Estimated by a model fitted to DFT

{"compound": "monoclinic HfO2", "space_group": "P21/c, No. 14", "system": "P_O-P_Hf associate", "method": "estimated DFT-HSE06", "binding energy (positive if they attract) (P_Hf(+1) + P_O(+5) → P_Hf–P_O(+6)) [eV]": 1.24}
{"compound": "wurtzite GaN", "space_group": "P63mc", "system": "Se on N's site next to a vacancy of Ga", "method": "ML-DFT-HSE06", "binding energy (positive if they attract) (between neutral defects) [eV]": 4.5}